Estimates for ideal, clean interfaces

Q: What does estimated r2SCAN+rVV10 give for Re(0001) on ZrO2(001) (tetragonal zirconia structure) (remark: this method failed a lab check: a work of adhesion's change between two substrates)?
A: The work of separation is 1.51 J m⁻².

Task: estimate the estimated r2SCAN+rVV10 result for Ag (100) deposited on SrPd2 (100).
Answer: work of separation 2.31 J m⁻²

Q: What does estimated r2SCAN+rVV10 give for CrSb (0001) deposited on Gd2BiO2 (101)?
A: The work of separation is 2.28 J m⁻².

Q: What does estimated r2SCAN+rVV10 give for Pm-3m TiRu(100) on Fd-3m Ge(100) (remark: this method failed a lab check: work of separation)?
A: The work of separation is 3.48 J m⁻².

Task: estimate the estimated r2SCAN+rVV10 result for Ti (10-10) deposited on PtSe2 (0001).
Answer: work of separation 2.95 J m⁻²

Task: estimate the estimated r2SCAN+rVV10 result for MoP (10-11) deposited on NiB (010).
Answer: work of separation 3.43 J m⁻²

Q: What does estimated r2SCAN+rVV10 give for ScAs (100) deposited on Hf2Ge (112)?
A: The work of separation is 1.83 J m⁻².

Q: What does estimated r2SCAN+rVV10 give for Zr(0001) on Zr-ended SrZrO3(101) (orthorhombic perovskite structure) (remark: this method failed a lab check: a work of adhesion's change between two substrates)?
A: The work of separation is 2.02 J m⁻².

Q: What does estimated r2SCAN+rVV10 give for R-3m Bi4Se3(0001) on R-3m TlBiS2(0001) (remark: this method failed a lab check: work of separation)?
A: The work of separation is 0.29 J m⁻².

Q: What does estimated r2SCAN+rVV10 give for C2/m Pt3Si(11-1) on Fd-3m LaPt2(111)?
A: The work of separation is 3.65 J m⁻².

Q: What does estimated r2SCAN+rVV10 give for C2/m Ta2Te3(20-1) on Pm-3m TlCl(100) (remark: this method failed a lab check: work of separation)?
A: The work of separation is 0.25 J m⁻².

Q: What does estimated r2SCAN+rVV10 give for ScPt3 (111) deposited on La4Ti3O12 (0001) (remark: this method failed a lab check: work of separation)?
A: The work of separation is 1.84 J m⁻².